Surrogate-model predictions

theta-Al2O3 in C2/m, Na on Al's site next to interstitial Ni by estimated HSE06 => binding energy (positive if they attract) (Fermi level at mid-gap) 1.96 eV
molybdenite (MoS2) in P63/mmc, W substituting for Mo and the Lu-on-Mo substitution on neighbouring sites by ML-HSE06 => binding energy (positive if they attract) (Lu_Mo(-1) + W_Mo(0) → Lu_Mo–W_Mo(-1)) -0.07 eV
sinoite (Si2N2O), N on O's site next to Ti on Si's site by estimated HSE06 (remark: shallow levels aren't counted) => transition level above valence band (+1/0) 0.49 eV
Hf0.5Zr0.5O2 in hafnia's polar orthorhombic form, with Hf and Zr in alternate (001) planes, Fe on Zr's site next to Ga on Zr's site by surrogate HSE06 (remark: shallow levels aren't counted) => energy of the +2/+1 transition below the conduction band bottom 5.17 eV
wurtzite AlN, Mg on Al's site next to interstitial N by ML-HSE06 => neutral complex dissociation energy 2.57 eV
germanium, nearest-neighbor pair of Zn replacing a Ge atom and Bi substituting for Ge by ML-estimated HSE06 => neutral complex dissociation energy 1.55 eV
zinc-blende GaP, complex of substitutional N on the P sublattice and a Nb_Ga substitution by estimated HSE06 (remark: shallow levels aren't counted) => transition level above valence band (+2/+1) 0.37 eV
bixbyite Y2O3, S on O's site next to interstitial Cu by ML-predicted HSE06 => energy lowering upon pairing, S_O(0) + Cu_i(+2) → S_O–Cu_i(+2) 0.53 eV
diamond cubic Si in Fd-3m, single Si vacancy and the Co_i defect side by side by ML-HSE06 => binding energy evaluated at the valence band's top 0.91 eV
wurtzite GaN, single Ga interstitial and an interstitial Cu atom on neighbouring sites by estimated HSE06 => binding energy (positive if they attract) (Cu_i(+1) + Ga_i(+1) → Cu_i–Ga_i(+2)) 0.75 eV
4H-SiC, Au_C-F_i complex by ML-HSE06 => energy gain upon Au_C(0) + F_i(+1) → Au_C–F_i(+1) 1.63 eV
HfO2 in Pca21, N_O-N_O pair by estimated HSE06 => energy released by the reaction N_O(+1) + N_O(+1) → N_O–N_O(+2) 3.03 eV